# Estimates from a network trained on simulations for known or invented materials (not calculations)

Se vacancy in Ba3InSe4Cl (I4/mcm) (in the growth that favours it most) was studied in ML-r2SCAN+rVV10 with HSE06 band edges (remark: further charges may be stable), where its formation energy with Fermi level in mid gap equals 1.1 eV.

Within ML-r2SCAN meta-GGA, neutral V_Sb in nickel antimonide Ni₅Sb (Cmmm) (Sb-rich) is found to have a formation energy of 2.6 eV.

Within ML-r2SCAN meta-GGA, Mo and Nb on each other's sites in Nb28Al2Mo7C22 (Cc) (charge: 0) is found to have an energy to exchange two nearby atoms of -0.3 eV.

Within ML-r2SCAN meta-GGA, Ga3AlN4 (Pm) is found to have a mean linear thermal expansion at 300 K of 4 ppm/K.

Ra₂NBr (R-3m) was studied in ML-HSE06 hybrid DFT, where its estimated band gap equals 1.7 eV.

Within ML-r2SCAN meta-GGA, the (1 3 1) surface plane of magnesium calcium oxide MgCa₅O₆ (C2/m) (from the bulk band edges) is found to have an ionization energy of 4.4 eV.

Within ML-r2SCAN+rVV10, SrF₂(111) covered by Be(0001) (remark: this method failed a lab check) is found to have a work of separation of 0.4 J/m².

Within ML-r2SCAN+U, the potassium nickel oxide K₂NiO₂ (Immm) (at 300 K) is found to have an isotopically pure lattice thermal conductivity of 8 W/(m K).

The (102) surface of Ag2ZnSc7 (Amm2) was studied in ML-r2SCAN meta-GGA, where its work function equals 3.5 eV.

NaBe₇Ge₇PN₁₆ (P1) was studied in ML-r2SCAN meta-GGA, where its electronic permittivity by r2SCAN equals 4.7.

Within ML-r2SCAN with HSE06 band edges, Br_Se in GeIrSe (P2₁) (remark: further charges may be stable) is found to have a transition level above valence band (0/-1) of 0.9 eV.

GeBiCuS₃ (P4₁) was studied in ML-r2SCAN meta-GGA, where its static dielectric constant equals 25.

a-As₂₅Te₇₅ was studied in an ML model of a learned potential, where its density equals 5.6 g/cm³.

Within ML-r2SCAN meta-GGA, the beryllium zinc oxide Be₃₁ZnO₃₂ (Pm-3m) is found to have a mean linear thermal expansion at 300 K of 5 ppm/K.

Within ML-HSE06 hybrid DFT, amorphous 44.6Al₂O₃-20.7Ta₂O₅-24.8SiO₂-9.9TiO₂ (mol%) (remark: a learned potential made the glass) is found to have an estimated gap with tail states of 4.7 eV.

The (110) surface of Zr8TePb (I4/m) was studied in ML-r2SCAN meta-GGA, where its work function equals 3.5 eV.